{"formula": "Na3LiP2O7", "sg": "C2221", "xc": "ML-DFT-r2SCAN", "remark": "without LO-TO splitting", "highest-frequency Γ mode without LO–TO splitting [1/cm]": 1172}
{"formula": "Hf3AlN(001) on top of copper(100), lattice match 3", "xc": "ML-r2SCAN+rVV10", "remark": "this method failed a lab check", "interface separation energy [J/m2]": 3.36}
{"formula": "In3AlP4", "sg": "I-42m", "xc": "ML-DFT-r2SCAN", "orientation-averaged linear expansion coefficient α(300 K) [×10⁻⁶ K⁻¹]": 4.6}
{"formula": "BaSb15Ti12O48", "sg": "P1", "xc": "ML-DFT-r2SCAN", "effective mass of a hole (m*h) [m0]": 17.7}
{"formula": "interface of In0.1875Al0.8125As0.875Sb0.125 with magnesium selenide, coherently strained to (001)-oriented InP", "xc": "ML-HSE06+SOC", "remark": "this method failed a lab check", "valence band offset ΔEv (positive if lower in MgSe) [eV]": 1.80}
{"formula": "interface of indium arsenide with Mg0.25Cd0.75Se, coherently strained to (001)-oriented In0.375Al0.625As", "xc": "ML-HSE06+SOC", "remark": "this method failed a lab check", "valence band offset ΔEv (positive if lower in Cd0.75Mg0.25Se) [eV]": 1.10}
{"formula": "Cs4Li6V3P2O15", "sg": "Ibam", "xc": "ML-DFT-r2SCAN", "remark": "without LO-TO splitting", "highest-frequency Γ mode without LO–TO splitting [1/cm]": 1053}
{"formula": "MgScBO4", "sg": "Pnma", "xc": "ML-DFT-HSE06", "high-frequency dielectric constant ε∞": 3.20}
{"formula": "SrCaZn2Si2", "sg": "P-3m1", "xc": "ML-DFT-r2SCAN", "elastic shear modulus [GPa]": 46.0}
{"formula": "Sc6V4CuC10", "sg": "R-3m", "xc": "ML-DFT-r2SCAN", "elastic shear modulus [GPa]": 123}
{"formula": "NaH2AsO4", "sg": "Pmn21", "xc": "ML-DFT-r2SCAN", "estimated bandgap [eV]": 4.69}
{"formula": "Nb3Se4/SiGe(110) stack", "xc": "ML-DFT-r2SCAN", "γ_int [J/m2]": 0.96}
{"formula": "Tl2B4O7", "sg": "P-1", "case": "neutral Tl vacancy, Tl-rich", "xc": "ML-DFT-r2SCAN", "defect formation enthalpy ΔHf [eV]": 2.68}
{"formula": "NdOsGeSi2", "sg": "I4mm", "case": "(103)-oriented surface", "xc": "ML-DFT-r2SCAN", "surface energy [J/m2]": 1.46}
{"formula": "Cr2Ge2MoWO12", "sg": "P21/c", "xc": "ML-r2SCAN+U", "B0 [GPa]": 247}
{"formula": "Zr4BS3", "sg": "Cmmm", "case": "(010)-oriented surface", "xc": "ML-DFT-r2SCAN", "WF [eV]": 3.22}
{"formula": "Si2Se3S", "sg": "Cm", "case": "Co_Si center, growth conditions most conducive to defect formation", "xc": "ML-r2SCAN+rVV10 with HSE06 band edges", "remark": "further charges may be stable", "energy of defect formation with the Fermi level at the gap centre [eV]": 1.67}
{"formula": "amorphous Sb0.28Te0.26Si0.25Se0.21", "xc": "ML-r2SCAN+rVV10", "remark": "a learned potential made the glass", "per-atom formation energy [eV atom⁻¹]": -0.05}
{"formula": "BaPdGe", "sg": "P213", "case": "(302)-oriented surface", "xc": "ML-BEEF-vdW, on RPBE's structures", "H adsorption energy (BEEF-vdW) [eV]": -0.28}
{"formula": "Rb2PbUS4", "sg": "P2/m", "xc": "ML-r2SCAN+rVV10", "B0 [GPa]": 40.8}
{"formula": "interface of GaP0.3125As0.6875 with aluminum arsenide, coherently strained to (001)-oriented In0.125Ga0.875As", "xc": "ML-HSE06+SOC", "remark": "this method failed a lab check", "valence band offset ΔEv (positive if lower in AlAs) [eV]": 0.53}
{"formula": "P21/c MoO2(100) on P63/mmc BN(0001)", "xc": "ML-r2SCAN+rVV10", "remark": "this method failed a lab check", "interface separation energy [J/m2]": 0.38}
{"formula": "CuRh4ZnAg2", "sg": "P4/mmm", "xc": "ML-DFT-r2SCAN", "plasma frequency [eV]": 4.99}
{"formula": "TbHg(100) on top of zinc oxide (10-10)", "xc": "ML-r2SCAN+rVV10", "remark": "this method failed a lab check", "interface separation energy [J/m2]": 3.04}
{"formula": "Lu4InNi5PtSe11", "sg": "I212121", "xc": "ML-DFT-r2SCAN", "elastic shear modulus [GPa]": 28.6}
{"formula": "ruthenium aluminide (110) on top of hexagonal molybdenum ditelluride (0001), lattice match 2", "xc": "ML-r2SCAN+rVV10", "remark": "this method failed a lab check", "interface separation energy [J/m2]": 1.29}
{"formula": "Li3Ti4Pt4In3Si", "sg": "R3m", "xc": "ML-HSE06 with spin-orbit coupling", "estimated bandgap [eV]": 1.28}
{"formula": "Cs4NaCaSI5", "sg": "Cmmm", "xc": "ML-r2SCAN+rVV10", "B0 [GPa]": 14.8}
{"formula": "Sr14ZrZn7O23", "sg": "P2", "xc": "ML-G0W0 with spin-orbit coupling", "estimated bandgap [eV]": 4.38}
{"formula": "CaMgAlPN4", "sg": "P31", "xc": "ML-DFT-r2SCAN", "B0 [GPa]": 159}
{"formula": "platinum dialuminide/6H-SiC(0001) stack", "xc": "ML-DFT-r2SCAN", "γ_int [J/m2]": 1.92}
{"formula": "Ba3NdRuO6", "sg": "R-3c", "case": "(11-20)-oriented surface, from the bulk band edges", "xc": "ML-DFT-HSE06", "remark": "4f levels left out", "ionization potential (IP) [eV]": 2.71}